Estimates, from a fitted model

# ML-estimated elastic constant C11 [GPa]; ML-estimated elastic modulus [gigapascals]; ML-estimated Debye characteristic temperature [K]; ML-estimated average volume per atom [Å³]; ML-estimated formation enthalpy [eV per atom]
Zn2Si, 135, 125, 413, 17.36, -0.06
LaVCo, 106, 61, 206, 19.42, -0.07
Sr3AgI3F4, 67, 41.1, 190, 24.2, -2.83
Hg9BAsS3O22, 97, 49.9, 213, 14.06, -1.16
Li3AsSe3, 37.8, 30.2, 218, 21.3, -0.94
Sm0.15Y0.85, 67, 56, 213, 33.1, -0.05
Ta6Er4O21, 301, 204, 418, 12.19, -3.45
MgZr2S5, 113, 83, 335, 21.2, -1.79